# Learned estimates of DFT results for materials that may not exist (not first-principles results)

Calculations on Cr2Re3MoO12 (I4/m) with ML-r2SCAN+U yield a hole mass of 1.83 m_e.
Calculations on the magnesium calcium nickel fluoride MgCaNiF₆ (P1̄) with ML-HSE yield an estimated band gap of 6.56 eV.
Calculations on O vacancy in InAlWO6 (P-31c) (in the growth that favours it most) with ML-r2SCAN with HSE06 band edges (remark: further charges may be stable) yield a formation energy with Fermi level in mid gap of -0.12 eV.
With ML-r²SCAN, we obtain for Li₃Al₅O₈(OAg)₂ (P4/nmm) a hole mass of 1.98 m_e.
Calculations on a (311) slab of titanium rhenium oxide Ti₄Re₂O (Fd3̄m) with ML-r²SCAN yield a surface energy of 2.46 J/m².
With ML-r2SCAN+rVV10 with HSE06 band edges, we obtain for Mo (110) bonded to BaO (110) (rock salt structure) an electron barrier of 0.02 eV.
With ML-HSE06 with spin–orbit coupling, we obtain for the Si₁₋ₓSnₓ (x = 0.125)/AlAs₁₋ₓPₓ (x = 0.6875) heterojunction (substrate: GaAs(110)) (remark: this method failed a lab check) an electron barrier from the first layer into the second of 0.14 eV.
With ML-HSE06 with spin–orbit coupling, we obtain for the Si₁₋ₓGeₓ (x = 0.46875)/ZnₓMg₁₋ₓS (x = 0.625) heterojunction (substrate: Si₀.₂₅Ge₀.₇₅(110)) (remark: this method failed a lab check) a hole barrier from the first layer into the second of 2.07 eV.
With ML-r2SCAN with HSE06 band edges, we obtain for a substitutional Li impurity at the Zn site in zinc tin diarsenide (I4̄2d) (remark: further charges may be stable) a transition level above valence band (0/-1) of 0.02 eV.
Calculations on monolayer TiS3 on W(111) with ML-r2SCAN+rVV10 yield a unrelaxed work of separation of 5.54 J/m².
Calculations on ZrIr₂ in contact with AlGaN₂ (0001̄) with ML-r²SCAN yield an interface energy of 1.22 J/m².
Calculations on a-Si–Al–O–N (27.6 at.% Si, 14.9 at.% Al, 17.2 at.% O and 40.2 at.% N) with ML-r2SCAN with HSE06's shift (remark: a learned potential made the glass; this method failed a lab check) yield an estimated Tauc gap of 4.82 eV.
Calculations on NaCl (100) on top of Rb₂PtS₂ (011) with ML-r2SCAN+rVV10 with HSE06 band edges yield a valence offset (film less substrate) of -3.63 eV.
With ML-r²SCAN, we obtain for NdHg (Pm-3m) a shear modulus of 20.9 GPa.
With ML-r²SCAN, we obtain for intermetallic Cu₁₂Sn₅ (100) (P4/n) a work function of 4.52 eV.
Calculations on Y2TiMoO7 (I41/a) with ML-HSE yield a mean electron effective mass of 1.53 electron masses.